Machine-learning estimates, not calculations

rhombohedral Ge4As2Te7 (0001)/β-Li3Sb (111) junction
functional: surrogate r²SCAN+rVV10
work of separation per unit area: 0.51 J/m^2

body-centered cubic W (110)/cubic AlAs (100) junction
functional: surrogate r²SCAN+rVV10
remark: this method failed a lab check: work of separation
work of separation per unit area: 3.26 J/m^2

face-centered cubic Al (110)/B2 ThTe (110) junction
functional: surrogate r²SCAN+rVV10
work of separation per unit area: 1.74 J/m^2

cubic Pd3Sn (100)/cubic BaS (100) junction
functional: surrogate r²SCAN+rVV10
remark: this method failed a lab check: work of separation
work of separation per unit area: 1.37 J/m^2

Fm-3m Co2MnSi(211) on Cmcm CaAg(111)
functional: surrogate r²SCAN+rVV10
work of separation per unit area: 2.52 J/m^2

cubic Laves phase LuIr2 (110)/cubic C (110) junction
functional: surrogate r²SCAN+rVV10
remark: this method failed a lab check: work of separation
work of separation per unit area: 4.56 J/m^2

face-centered cubic Rh (100)/H-phase Ti2AlN (0001) junction
functional: surrogate r²SCAN+rVV10
work of separation per unit area: 6.71 J/m^2

rhombohedral Zr3O (0001)/Cu3Au-type HfIr3 (110) junction
functional: surrogate r²SCAN+rVV10
work of separation per unit area: 6.29 J/m^2

cubic RuAl (110)/tetragonal Bi2O2Te (103) junction
functional: surrogate r²SCAN+rVV10
remark: this method failed a lab check: work of separation
work of separation per unit area: 1.98 J/m^2

cubic Mo3Ga (110)/antifluorite Ir2P (110) junction
functional: surrogate r²SCAN+rVV10
work of separation per unit area: 4.75 J/m^2

R-3m KNdS2(0001) on P-3m1 Ac2O3(0001)
functional: surrogate r²SCAN+rVV10
work of separation per unit area: 0.3 J/m^2

Fm-3m Ca(111) on P213 RuSi(100)
functional: surrogate r²SCAN+rVV10
remark: this method failed a lab check: work of separation
work of separation per unit area: 2.68 J/m^2

ZrC (001) (rock salt structure) with a La (111) overlayer
functional: surrogate r²SCAN+rVV10
remark: this method has passed no lab check, and failed one on pairs that react
interface separation energy: 2.16 J/m^2

K2NiF4-type Ba2ZrS4 (001)/cubic spinel ZnAl2S4 (100) junction
functional: surrogate r²SCAN+rVV10
work of separation per unit area: 0.64 J/m^2

orthorhombic V6Si5 (110)/rhombohedral CuAlO2 (11-20) junction
functional: surrogate r²SCAN+rVV10
remark: this method failed a lab check: work of separation
work of separation per unit area: 1.3 J/m^2

Al2O3 (100) (β-gallia structure) with a Fe (110) overlayer
functional: surrogate r²SCAN+rVV10
remark: this method failed a lab check: a work of adhesion's change between two substrates
interface separation energy: 1.01 J/m^2